1. CaSn₀.₂₅Ti₀.₇₅O₃/sodium tantalate heterojunction on CaTiO₃(001): an ML model of a dielectric-dependent hybrid+SOC (remark: this method failed a lab check) electron barrier from the first layer into the second 0.01 eV
2. YAl₀.₂₅In₀.₇₅O₃/BaHf₀.₂₅Ti₀.₇₅O₃ heterojunction on PbZr₀.₅Sn₀.₅O₃(001): an ML model of a dielectric-dependent hybrid+SOC (remark: this method failed a lab check) electron barrier from the first layer into the second -1.56 eV
3. silver antimonate/LaAl₀.₂₅Sc₀.₇₅O₃ heterojunction on SrTiO₃(001): an ML model of a dielectric-dependent hybrid+SOC (remark: this method failed a lab check) electron barrier from the first layer into the second 3.95 eV
4. SrSn0.5Ti0.5O3/AgTaO3 on KTa0.75Nb0.25O3(001): an ML model of a dielectric-dependent hybrid+SOC (remark: this method failed a lab check) electron barrier from the first layer into the second -1.07 eV
5. BaSn0.25Ti0.75O3/Na0.5Ag0.5Nb0.25Sb0.75O3 on AgTaO3(001): an ML model of a dielectric-dependent hybrid+SOC (remark: this method failed a lab check) electron barrier from the first layer into the second -0.42 eV
6. YInO3/BiScO3 on PbHfO3(001): an ML model of a dielectric-dependent hybrid+SOC (remark: this method failed a lab check) electron barrier from the first layer into the second -0.62 eV
7. β-In0.25Ga1.75O3/β-YGaO3 on β-In0.25Ga1.75O3(010): an ML model of a dielectric-dependent hybrid+SOC (remark: this method failed a lab check) electron barrier from the first layer into the second 1.35 eV
8. lead hafnate/Ba₀.₅Ca₀.₅HfO₃ heterojunction on BiAl₀.₇₅Sc₀.₂₅O₃(001): an ML model of a dielectric-dependent hybrid+SOC (remark: this method failed a lab check) electron barrier from the first layer into the second 1.49 eV
9. Sr0.5Pb0.5SnO3/SrSnO3 on La0.5Bi0.5Al0.25In0.75O3(001): an ML model of a dielectric-dependent hybrid+SOC (remark: this method failed a lab check) electron barrier from the first layer into the second -0.13 eV
10. strontium stannate/Ba₀.₅Sr₀.₅TiO₃ heterojunction on KTaO₃(001): an ML model of a dielectric-dependent hybrid+SOC (remark: this method failed a lab check) electron barrier from the first layer into the second -0.28 eV
11. barium stannate/LaLu₀.₇₅Y₀.₂₅O₃ heterojunction on NdScO₃(001): an ML model of a dielectric-dependent hybrid+SOC (remark: this method failed a lab check) electron barrier from the first layer into the second 3.95 eV
12. β-Al₀.₂₅In₀.₂₅Ga₁.₅O₃/β-AlGaO₃ heterojunction on β-Al₀.₂₅In₀.₂₅Ga₁.₅O₃(010): an ML model of a dielectric-dependent hybrid+SOC (remark: this method failed a lab check) electron barrier from the first layer into the second 1.04 eV
13. β-Al0.75In0.5Ga0.75O3/β-Al0.75Ga1.25O3 on β-Al0.5Ga1.5O3(010): an ML model of a dielectric-dependent hybrid+SOC (remark: this method failed a lab check) electron barrier from the first layer into the second 0.91 eV
14. β-In₀.₂₅Ga₁.₇₅O₃/β-AlIn₀.₅Ga₀.₅O₃ heterojunction on β-In₀.₅Ga₁.₅O₃(001): an ML model of a dielectric-dependent hybrid+SOC (remark: this method failed a lab check) electron barrier from the first layer into the second 0.34 eV
15. sodium tantalate/K₀.₅Ag₀.₅NbO₃ heterojunction on LaGaO₃(001): an ML model of a dielectric-dependent hybrid+SOC (remark: this method failed a lab check) electron barrier from the first layer into the second -1.06 eV
16. β-Al0.25In0.25Ga1.5O3/β-In0.25Ga1.75O3 on β-Al0.25In0.25Ga1.5O3(001): an ML model of a dielectric-dependent hybrid+SOC (remark: this method failed a lab check) electron barrier from the first layer into the second -0.16 eV